Estimated by a model fitted to DFT

At the ML-predicted r2SCAN+rVV10 level, Cr2AlC (10-10) [P63/mmc] on top of Ga2O3 (100) [C2/m] (remark: this method failed a lab check: work of separation) shows an interfacial work of separation of 0.99 J m⁻².

According to ML-predicted r2SCAN+rVV10, P63/mmc Dy(10-10) on Cmcm NiB(010) has an interfacial work of separation of 3.27 J m⁻².

At the ML-predicted r2SCAN+rVV10 level, TiN (100) [Fm-3m] on top of TbZn (110) [Pm-3m] shows an interfacial work of separation of 2.03 J m⁻².

At the ML-predicted r2SCAN+rVV10 level, C2/c Cu6Sn5(001) on Im-3m Ta(110) shows an interfacial work of separation of 3.34 J m⁻².

At the ML-predicted r2SCAN+rVV10 level, Nb3Se4 (11-20) [P63/m] on top of Mo3Si (100) [Pm-3n] shows an interfacial work of separation of 1.94 J m⁻².

At the ML-predicted r2SCAN+rVV10 level, TaRu (110) [P4/mmm] on top of Co2MnSn (100) [Fm-3m] shows an interfacial work of separation of 4.95 J m⁻².

According to ML-predicted r2SCAN+rVV10, HfTe3 (001) [P21/m] on top of CaAg (001) [Cmcm] has an interfacial work of separation of 1.62 J m⁻².

According to ML-predicted r2SCAN+rVV10, La2Hf2O7 (110) [Fd-3m] on top of Ba2CaWO6 (112) [I4/m] has an interfacial work of separation of 1 J m⁻².

According to ML-predicted r2SCAN+rVV10, P-3m1 PtTe2(0001) on P-3m1 NiTe2(0001) has an interfacial work of separation of 0.55 J m⁻².

According to ML-predicted r2SCAN+rVV10, Pd (100) [Fm-3m] on top of Co3O4 (100) [Fd-3m] (remark: this method failed a lab check: work of separation) has an interfacial work of separation of 2.47 J m⁻².

According to ML-predicted r2SCAN+rVV10, Au (110) [Fm-3m] on top of CaGeN2 (110) [I-42d] (remark: this method failed a lab check: work of separation) has an interfacial work of separation of 1.39 J m⁻².

At the ML-predicted r2SCAN+rVV10 level, Ni(001) on MoSi2(110) (molybdenum disilicide structure) (remark: this method has passed no lab check, and failed one on pairs that react) shows an interfacial work of separation of 4.57 J m⁻².

According to ML-predicted r2SCAN+rVV10, Fm-3m Pb(100) on P63/mmc Ti2GaC(0001) has an interfacial work of separation of 2.65 J m⁻².

At the ML-predicted r2SCAN+rVV10 level, PdSi (011) [Pnma] on top of CaCN2 (01-12) [R-3m] (remark: this method failed a lab check: work of separation) shows an interfacial work of separation of 1.05 J m⁻².

According to ML-predicted r2SCAN+rVV10, Lu2O3 (110) [Ia-3] on top of Mg2SiO4 (010) [Pnma] has an interfacial work of separation of 1.77 J m⁻².

At the ML-predicted r2SCAN+rVV10 level, KZnF3 (100) [Pm-3m] on top of LaSF (101) [P4/nmm] shows an interfacial work of separation of 1.08 J m⁻².